Estimates, from a fitted model

Columns: ML-estimated thermal conductivity κ [W/(cm K)]; ML-estimated Young's modulus [gigapascals]
Na₂YScF₈: 0.0337 80
Pb₂CuSSe₂: 0.0060 45
LiAl₂GaTe₂Se₃: 0.0181 47
Cd₄SF₆: 0.0139 69
MnFeSb: 0.064 110
Sm₂Hf₂Te₇: 0.0075 59
Li₀.₅₄Na₀.₀₆CoO₂: 0.058 130
FeMo₂Se₄: 0.0287 100
Mg₂Si₀.₉Ge₀.₁: 0.0471 110
CsBiSO: 0.0071 29
Mg2Ge0.43Si0.57: 0.0404 110
K₀.₈₈Ag₀.₁Al₀.₈₅In₀.₁₅Te₂: 0.0057 28
CaBr₄: 0.0090 15
Bi₀.₀₁Ho₀.₉₉VO₄: 0.075 140